These calculated values have been blurred a little, so none is exact

approximate HSE06 gives Ti on Hf's site next to interstitial H in monoclinic HfO2 a binding energy for Ti_Hf(-1) + H_i(-1) → Ti_Hf–H_i(-2) of 0.15 eV.
approximate HSE06 gives substitutional F on the O sublattice beside a F atom occupying an O site in α-quartz SiO2 (remark: the host may rearrange around F_O(0)) a binding energy with pair and constituents neutral of 3.94 eV.
approximate HSE06 predicts that the Ge_Al-N_i complex in wurtzite AlN (P63mc) (remark: the host may rearrange around Ge_Al–N_i(-4); Ge_Al–N_i(-4) may not be converged) has a transition level for -2/-4 relative to the VBM of 5.07 eV.
approximate HSE06 predicts that the W interstitial with charge +6 in Ga2O3 (C2/m) (β-phase) (remark: r2SCAN's barrier changed by +0.30 eV from the smaller supercell to the larger, so it may not be converged in the cell's size; The r2SCAN search in 90 sites also met a path whose top is at only about 1.7 eV) has an activation energy for migration (along [0 1 0]) of 1.84 eV.
approximate HSE06 predicts that a complex of titanium at a zirconium site and an extra, interstitial fluorine atom in monoclinic ZrO2 (remark: the host may rearrange around Ti_Zr–F_i(0); Ti_Zr–F_i can rearrange into a lower defect; the host may rearrange around F_i(0); F_i can rearrange into a lower defect) has a binding energy of the complex formed via Ti_Zr(0) + F_i(0) → Ti_Zr–F_i(0) of 0.55 eV.
approximate HSE06 predicts that C substituting for O next to the La_Al substitutional defect in α-Al2O3 (remark: C_O–La_Al(-2) has rearranged away from the named sites) has a pair binding energy (C_O(-2) + La_Al(0) → C_O–La_Al(-2)) of 0.45 eV.